The numbers that follow are not calculations or measurements: all are machine-learned estimates of what the specified method would give. Some random noise has been added.

For an interface between Sr₅Ge₃ (relaxed from COD 8101451) and Si(110) containing a single platinum interstitial (remark: an idealized interface), we find the ML-estimated r2SCAN meta-GGA segregation energy (energy change on moving the dopant from inside the semiconductor to its most stable interface site) to be about -2.56 eV.
Using ML-estimated HSE06 hybrid DFT, we find that the binding energy of the complex (neutral pair from neutral constituents, energy cost of separating the pair) for a tantalum–molybdenum defect pair (Ta_Y–Mo_i) in C-type yttrium oxide is about 0.80 eV.
For the interface between NiAl(110) and Ta₂C(01-11) (anti-CdI2 structure) containing 4.3e14 atoms/cm² of chromium (remark: this method has passed no lab check, and failed one on pairs that react), the ML-estimated r2SCAN+rVV10 interfacial work of separation is about 3.2 J/m^2.
We consider a defect pair of a Be substitutional on Ga and a Br substitutional on As in zinc-blende gallium arsenide (F-43m), for which the ML-estimated HSE06 hybrid DFT pairing energy (isolated defects minus complex) for neutral defects is 1.8 eV.
In the case of one scandium atom in an interstitial position trapped by the vacancy-centred AsV cluster in diamond cubic silicon (remark: all defects neutral), the interstitial trapping energy from ML-estimated HSE06 hybrid DFT is about 3.3 eV.
The predicted interfacial segregation energy (energy at the preferred interface site, taking the semiconductor interior as zero) for substitutional aluminum sitting between the Yb film and the SiGe(110) surface (remark: an idealized interface), using ML-estimated r2SCAN meta-GGA, is -1.4 eV.
ML-estimated HSE06 hybrid DFT E_bind (isolated defects minus complex) for neutral pair from neutral constituents for a pair made of an arsenic dopant on a silicon site and an antimony dopant on a germanium site in zinc-blende SiGe (modeled as an ordered alloy): 0.1 eV.
Going by ML-estimated HSE06 hybrid DFT, the binding energy (positive if they attract) (between neutral defects) for Cu on Ge's site next to Y on Ge's site in zinc-blende SiGe (F-43m, an ordered alloy) should be 1.10 eV.
The ML-estimated r2SCAN meta-GGA value of the segregation energy (minimum dopant energy over interface sites minus its energy within the semiconductor) for interstitial nickel at the interface of SiGe(110) with an overlayer of Ni₂Si (remark: an idealized interface) is about -1.5 eV.
ML-estimated r2SCAN meta-GGA predicts the interfacial segregation energy (energy at the preferred interface site, taking the semiconductor interior as zero) for arsenic substituting for Si at the buried interface of LaC₂-covered Si(001) (remark: an idealized interface) to be -1.7 eV.
ML-estimated r2SCAN+rVV10 predicts the relaxed interfacial work of separation for the Tl(0001)/TaN-terminated TaN(11-21) (ε-TaN structure) interface with a sheet density of 2.9e14 sulfur atoms per cm² (remark: this method has passed no lab check, and failed one on pairs that react) to be 1.0 J/m^2.
Q: What is the ML-estimated HSE06 hybrid DFT association energy (positive = bound) for neutral defects for a nearest-neighbor Sr$_{Ge}$–Ni$_{i}$ pair in α-germanium? A: about 2.34 eV.
Within ML-estimated r2SCAN meta-GGA, the work of adhesion (energy per area to part the interface into relaxed surfaces, leaving the impurity where the energy is lower) for Pd(001)/TiO₂(110) (rutile structure) with hydrogen at a dose of 2.0e14 cm^-2 between film and substrate (remark: not checked against measurements) comes to 0.8 J/m^2.
The predicted relaxed work of separation (impurity left on the energetically preferred surface) for a layer of Sn(100) on a substrate of Ni₂Si(210) (Co2Si structure) with 9.7e14 atoms/cm² of sulfur sandwiched between them (remark: not checked against measurements), using ML-estimated r2SCAN meta-GGA, is about 0.6 J/m^2.
The value we adopt for the ML-estimated r2SCAN meta-GGA interface segregation energy (lowest-energy interface site minus semiconductor bulk site) of a-Tb₂O₃ on Si(001) with zirconium at an interstitial site at the interface (remark: an idealized interface; a learned potential made the glass) is about -3.0 eV.
The value we adopt for the ML-estimated HSE06 hybrid DFT E_bind for neutral pair from neutral constituents (> 0 is attractive) of a substitutional Sr dopant adjacent to a substitutional La dopant in silicon (Si) is about 1.8 eV.
For reference, the ML-estimated HSE06 hybrid DFT binding energy (positive if they attract) (between neutral defects) for the complex formed by a B-for-Si substitution and a Nb-for-Ge substitution in zinc blende Si0.5Ge0.5 (F-43m, cubic, modeled as an ordered alloy) is 1.6 eV.
Note on a Te substitutional on S next to the Mn interstitial (Te_S–Mn_i) in molybdenite (MoS2) (P63/mmc, No. 194): pair binding energy (positive = bound) for neutral pair from neutral constituents with ML-estimated HSE06 hybrid DFT is -0.10 eV.
